Surrogate-model predictions

Calculations on Ag on Si's site next to Se on C's site in 4H-SiC [P63mc] with ML-hybrid DFT (HSE06) yield a binding energy of the complex (Ag_Si′ + Se_C•• → (Ag_Si–Se_C)•, energy released on pairing) of 1.81 eV.